Neural-network predictions for real and hypothetical materials:

compound & space group & system & functional & remark & result \\
\hline
Pb(111) on B-ended Ta2B(001) (CuAl2 structure) & - & - & ML-r2SCAN+rVV10 & this method failed a lab check & ideal work of separation 1.7 J/m^2 \\
In0.6875Ga0.3125As/In0.1875Al0.8125As0.0625P0.9375 on GaAs(001) & - & - & ML-HSE06 + spin-orbit coupling & this method failed a lab check & hole barrier from In$_{0.6875}$Ga$_{0.3125}$As into In$_{0.1875}$Al$_{0.8125}$As$_{0.0625}$P$_{0.9375}$ 1.0 eV \\
Zn2BeO3 & Imm2 & interstitial H & ML-HSE06 & further charges may be stable & (1+/0) CTL above the VBM 3.5 eV \\
amorphous SiO$_2$-ZrO$_2$-B$_2$O$_3$-La$_2$O$_3$ (26.8 mol% ZrO$_2$, 14 mol% B$_2$O$_3$ and 13.4 mol% La$_2$O$_3$, balance SiO$_2$) & - & - & ML-r2SCAN with HSE06's shift & a learned potential made the glass; this method failed a lab check & estimated Tauc gap 5.8 eV \\
Zr3TiN & Pm-3m & (110) surface & ML-r2SCAN & - & γ$_{surf}$ 2.0 J/m^2 \\
P63mc BeO(0001)A on P-3m1 SrMg2Bi2(0001), fit 2 & - & - & ML-r2SCAN+rVV10 with HSE06 band edges & - & hole barrier from BeO into SrMg$_2$Bi$_2$ -5.5 eV \\
NbO/InP (100) contact & - & - & ML-r2SCAN with HSE06 band edges & this method failed a lab check & Schottky barrier to the conduction band 0.4 eV \\
Y$_{12}$Ga$_{16}$NiRh$_3$ & Pmmm, No. 47 & - & ML-r2SCAN & - & ħω_p 2.5 eV \\
beryllium silicon nitride & Ama2, No. 40 & - & ML-r2SCAN, quasi-harmonic to first order & - & direction-averaged linear expansion coefficient α$_L$(300 K) computed with the r2SCAN functional 3 ppm/K \\
ordered Os$_2$Ge$_{0.5}$Si$_{2.5}$ & P2$_1$2$_1$2, No. 18 & N-for-Si substitution, in the growth that favours it most & ML-r2SCAN with HSE06 band edges & further charges may be stable & defect formation energy at mid-gap 4.8 eV \\
(010)-oriented AgMgPS$_4$ surface & Pc, No. 7 & - & ML-r2SCAN & - & VBM depth below vacuum 6.2 eV \\
bilayer Mn2Tl2Te5 & - & - & ML-r2SCAN+rVV10 & this method failed a lab check & W$_{sep}$ 0.41 J/m^2 \\
Pnma NiSi(001) on F-43m LuNiSb(110) & - & - & ML-r2SCAN+rVV10 with HSE06 band edges & this method failed a lab check & Schottky barrier to the conduction band 0.2 eV \\
CuFe(SO$_3$)$_2$ & P2$_1$/c, No. 14 & - & ML-r2SCAN & - & hole mass 17 m₀ \\
amorphous SiO2/HfO2 with an oxide layer of 50% Pr and 50% Ge & - & - & ML-r2SCAN & a learned potential made the glass; this method failed a lab check; the HfO2 is largely crystalline & ΔVt -0.34 V \\
amorphous Si$_{0.96}$La$_{0.04}$O$_x$N$_y$ (N/(N+O) = 0.27) & - & - & ML-HSE06 & a learned potential made the glass & estimated electronic gap counting tail states 4.6 eV \\